Properties predicted by machine learning (not first-principles results)

Calculations on monoclinic ScSbO3 (C2/c, monoclinic) with ML-HSE06 yield an electronic dielectric constant of 4.4.
Calculations on KTaO3/Ba0.5Ca0.5Zr0.25Hf0.75O3 on BaTiO3(001) with an ML model of a dielectric-dependent hybrid + spin-orbit coupling (remark: this method failed a lab check) yield a VBO (KTaO3 relative to Ba0.5Ca0.5Zr0.25Hf0.75O3) of 0.2 eV.
With ML-r2SCAN+rVV10, we obtain for face-centered cubic Ag(111) on top of palmierite-type Sr3V2O8(01-12) (remark: this method failed a lab check) a work of separation per unit area of 0.6 J/m².
With ML-r2SCAN, we obtain for Ga and Ti on each other's sites in GaTiN2 (P4/mmm) (charge: 0) an antisite pair formation energy (nearby sites) of -0.8 eV.
With ML-r2SCAN+rVV10, we obtain for Ga3N2O2F11 (C2/c) an effective hole mass of 20 mₑ.
With ML-r2SCAN, we obtain for ScPd3 on GaN(000-1) an interfacial energy per unit area (γ_int) of 1.1 J/m².
Calculations on amorphous Si–As–Se (13 at.% Si, 9 at.% As and 78 at.% Se) with an ML model of a learned potential yield a volumetric mass density of 3.7 g/cm3.
With ML-r2SCAN+D3, we obtain for amorphous Ga–As–Se–S (5 at.% Ga, 29 at.% As, 14 at.% Se and 52 at.% S) (remark: a learned potential made the glass) an estimated E_g (without band tails) of 1.8 eV.
Calculations on Tb3Ni3Ga8 (P-31m) with ML-r2SCAN (remark: 4f levels left out) yield an estimated electronic band gap of 0.0 eV.
Calculations on monoclinic ZnBaF4 (C2/c, monoclinic) with ML-r2SCAN yield a ΔH_f of -3.4 eV/atom.
Calculations on the (1 1 1) facet of cubic In8FeO8 (Fm-3m, cubic) with ML-r2SCAN yield a surface energy γ of 0.5 J/m².
With ML-PBEsol + spin-orbit coupling, we obtain for cubic VB (Pm-3m, cubic) a bulk resistivity at room temperature of 14 μΩ-cm.
With ML-HSE06 + spin-orbit coupling, we obtain for the In0.75Al0.25As0.375Sb0.625/AlAsSb (Sb fraction 0.875) interface on a (001) InAs substrate (remark: this method failed a lab check) a CBO (AlAs0.125Sb0.875 relative to In0.75Al0.25As0.375Sb0.625) of 0.7 eV.
Calculations on Cs3ThZrO13 (C2/c) with ML-r2SCAN yield a conduction-band effective mass of 10 mₑ.
Calculations on S on Zn's site in MgZnCd2S4 (I4/mmm) (in the growth that favours it most) with ML-r2SCAN+rVV10 with HSE06 band edges (remark: further charges may be stable) yield a defect formation energy at mid-gap of 1.4 eV.
Calculations on Ge as a dilute alloying solute in ω-Hf with ML-r2SCAN yield a solution energy E_sol (elemental solute reference) of -0.6 eV.
With ML-r2SCAN with HSE06's shift, we obtain for amorphous Si-Al-O-N (cation ratio Si:Al = 82:18, N/(N+O) = 0.52) (remark: a learned potential made the glass; this method failed a lab check) an estimated optical gap E_opt from Tauc extrapolation of 5.2 eV.
With ML-r2SCAN+rVV10, we obtain for trigonal Pr2O3(0001) on top of MoSi2-type OsAl2(001) (remark: this method failed a lab check) a work of separation per unit area of 1.7 J/m².
Calculations on amorphous Ag–Ga–Se–S (19 at.% Ag, 6 at.% Ga, 48 at.% Se and 27 at.% S) with ML-r2SCAN+rVV10 (remark: a learned potential made the glass) yield a formation energy per atom of 0.0 eV/atom.
With ML-r2SCAN, we obtain for Hf2ScCo2Zn3 (Cmcm) an estimated electronic band gap of 0.0 eV.
With ML-r2SCAN, we obtain for hexagonal AuCu4Sc (P-62m, hexagonal) a modulus of elasticity in shear of 46 GPa.
Calculations on Ca3ZnInPbN2 (Cmme) with ML-r2SCAN+rVV10 yield a modulus of elasticity in shear of 42 GPa.
Calculations on triclinic Ca2BaO3 (P1, triclinic) with ML-DD-r2SCANH with spin-orbit coupling yield an estimated electronic band gap of 5.2 eV.
Calculations on the W(Pd) alloy at 600 K with ML-r2SCAN yield a segregation free energy at grain boundaries (ΔF_seg) of -1.5 eV.
Calculations on AgGePS (Pmn21) with ML-r2SCAN yield a modulus of elasticity in shear of 26 GPa.
With ML-r2SCAN, we obtain for YZrTi2Rh (Imm2) a modulus of elasticity in shear of 43 GPa.
With ML-r2SCAN, we obtain for tetragonal Sr3ZnKF9 (I-42d, tetragonal) a low-frequency dielectric constant of 8.
Calculations on an a-Al0.7Ge0.3O1.35/InGaAs2 gate stack with ML-r2SCAN with hybrid band edges (remark: a learned potential made the glass; this method failed a lab check) yield an electron injection barrier of 2.4 eV.
With ML-r2SCAN, we obtain for the (0 1 0) facet of monoclinic AuPdF5 (C2/c, monoclinic) a valence band maximum below the vacuum level of 7.7 eV.
With ML-r2SCAN+rVV10 with HSE06 band edges, we obtain for hexagonal MoP(10-11) deposited on trigonal Ge2Sb2Te5(0001) (remark: this method failed a lab check) a Schottky barrier height for electrons of 0.0 eV.
Calculations on the (01-11) facet of trigonal Pt7Cu5Mn2 (P-3, trigonal) with ML-r2SCAN yield a vacuum work function of 4.8 eV.
With ML-r2SCAN+rVV10, we obtain for trigonal Sb2Te(0001) on top of monoclinic Ga2S3(010) (remark: this method failed a lab check) a work of separation per unit area of 0.3 J/m².